Estimates, from a fitted model

# ML-estimated atomic volume [Å³]; ML-estimated elastic modulus E [GPa]; ML-estimated shear modulus [GPa]
N2O5P: 14.16 23.9 9.5
Bi4Ge3In12S3Se24: 27.3 40.7 15.6
CeO7P2Rb2: 16.59 65 25.8
CuH4C5O3: 10.17 25.9 9.9
ClSSb: 25.1 31.6 13.0
H7C2SBrN4O4: 11.15 17.3 6.8
AgCs3I5 (P-62c, No. 190): 46.9 13.2 5.1
IrLi3O4: 8.91 124 48.0